Rough figures, taken from calculations and perturbed at random

With approximate HSE06, we obtain for Si substituting for Hf next to interstitial N in monoclinic HfO2 a (+2/+1) level measured from the valence band maximum of 2.4 eV. With approximate HSE06, we obtain for the Ca_Al-Ge_Al complex in α-Al2O3 (remark: some electrons of Ca_Al–Ge_Al(-3) may be the host's own; some electrons of Ca_Al–Ge_Al(-4) may be the host's own) a location of ε(-3/-4) above the valence band edge of 8.51 eV. Calculations on Mg on Si's site next to N on O's site in α-quartz SiO2 with approximate HSE06 (remark: Mg_Si–N_O can rearrange into a lower defect) yield a transition level for -1/-2 relative to the VBM of 4.78 eV. Calculations on a N_O substitution beside La in place of one Zr atom in zircon-type ZrSiO4 with approximate HSE06 yield a ε(0/-1) − E_V of 1.94 eV. Calculations on As on Te's site next to Cl on Te's site in cubic CdTe with approximate HSE06 (remark: the host may rearrange around As_Te–Cl_Te(+2)) yield a (+2/0) level measured from the valence band maximum of -0.09 eV. Calculations on interstitial N next to an interstitial H atom in wurtzite AlN with approximate HSE06 yield a +2/+1 ionization level above the VBM of 0.41 eV. With approximate HSE06, we obtain for the Ge_Si substitutional defect as a nearest neighbour of one B atom in place of a host Si atom in β-Si3N4 (remark: some electrons of B_Si–Ge_Si(-3) may be the host's own) a transition level above valence band (-1/-3) of 4.71 eV.